ML estimates for known or invented materials (not calculations):

ML-r2SCAN run on Mg2AsBr (I-42d) finished: mh* = 2.0 m0
ML-r2SCAN+rVV10 run on RbTlAu2I4 (I222) finished: mh* = 1.1 m0
ML-r2SCAN+U run on Mn2Ga3Ge6Os4O24 (I41/amd) finished: mh* = 9 m0
ML-r2SCAN run on Ba3TiO5 (I4/mcm) finished: mh* = 1.3 m0
ML-r2SCAN+rVV10 run on Rb2PdBr2Cl2 (Cmmm) finished: mh* = 5 m0
ML-r2SCAN+rVV10 run on C9H9N3O6RbFe2Te (P-1) finished: mh* = 21 m0
ML-r2SCAN+rVV10 run on Ba18LuI3Br6N10 (P-3m1) finished: mh* = 2.2 m0
ML-r2SCAN+rVV10 run on MgAl2In5Bi2AuS14 (P-1) finished: mh* = 2.4 m0
ML-r2SCAN+U+rVV10 run on LiCa2Mn2Cl9 (P-1) finished: mh* = 8 m0
ML-r2SCAN run on P2(SO4)3 (P42/m) finished: mh* = 7 m0
ML-r2SCAN run on Al2IrO6 (P42/mnm) finished: mh* = 1.8 m0
ML-r2SCAN run on ScAg8B7S16 (P-1) finished: mh* = 2.4 m0